Estimated by a model fitted to DFT

an AgCd2GaS4(100)/zinc germanium arsenide (110) junction was studied in surrogate r2SCAN+rVV10, where its work of separation (WoS) equals 0.65 J m-2. a nickel nitride (0001)/molybdenum disilicide (001) junction was studied in surrogate r2SCAN+rVV10, where its work of separation (WoS) equals 4.85 J m-2. a ditungsten boride (001)/LaCuO3(01-12) junction was studied in surrogate r2SCAN+rVV10, where its work of separation (WoS) equals 6.57 J m-2. Within surrogate r2SCAN+rVV10, a holmium(10-11)/scandium monotelluride (10-10) junction is found to have a work of separation (WoS) of 1.35 J m-2. Within surrogate r2SCAN+rVV10, a bismuth oxysulfide (110)/boron phosphide (111)A junction is found to have a work of separation (WoS) of 0.8 J m-2. Within surrogate r2SCAN+rVV10, a dinickel silicide (101)/yttrium monosilicide (111) junction is found to have a work of separation (WoS) of 2.88 J m-2. Within surrogate r2SCAN+rVV10, a HfRu(111)/hexagonal cadmium selenide (0001)A junction (remark: this method failed a lab check: work of separation) is found to have a work of separation (WoS) of 2.19 J m-2. a HoHg(111)/magnesium metavanadate (001) junction was studied in surrogate r2SCAN+rVV10 (remark: this method failed a lab check: work of separation), where its work of separation (WoS) equals 2.43 J m-2.